Estimates, from a fitted model

Columns: ML-estimated bulk modulus [GPa]; ML-estimated highest phonon frequency ω_max [cm⁻¹]; ML-estimated Young's modulus [GPa]
Mo$_3$Sb$_{5.64}$Te$_{1.36}$ is 111 265 150
Na$_{0.3}$Ca$_{0.7}$Mn$_{0.46}$Ti$_{0.54}$Si$_2$O$_6$ is 128 1078 140
tetragonal Rb$_{0.83}$Fe$_{1.72}$Se$_{1.3}$S$_{0.7}$ (I4/mmm) is 27.1 369 40
Pb$_{0.03}$Ca$_{0.98}$Zr$_{1.01}$Fe$_{0.01}$Ge$_{0.98}$O$_5$ is 118 859 140
CrPb$_{0.92}$Sr$_{0.08}$O$_4$ is 53 897 49
ErAgO$_2$ is 122 596 100
Zn$_5$Nd$_{12}$O$_{12}$ is 98 440 120
Ir2Au2O7 is 189 695 160
InGe$_2$HO$_6$ is 84 1729 110
Rb$_2$IClO$_3$ is 17.8 743 22
Re$_{0.3}$Mo$_{0.7}$B$_2$ is 311 853 515
La$_{0.94}$Ce$_{0.06}$Ru$_4$Sb$_{12}$ is 98 235 140
Al$_2$Mo$_3$Os is 235 386 290
B0.6C0.4P0.67 (F-43m) is 205 1007 430
SmAlFe is 76 300 90
YbP2Pd4 is 148 378 120
Bi1.9Sb0.1O3 is 57 641 73
SmGa3Ni is 93 255 130
Al$_4$Ga$_2$O$_9$ is 221 803 340
Mg4O3 is 132 573 210
HfSi$_{0.0282}$C$_{0.9118}$ is 239 571 430
Ag3NbO4 (I-43m) is 88 750 41
Ba$_2$LiCd$_2$In$_2$N$_5$ is 87 607 120
SbNbAl2O8 (P42/mnm) is 219 883 330